# Predictions of a model fitted to DFT for materials that may not exist

[ML-HSE06] SnHfS3 (#62): electronic permittivity = 7.68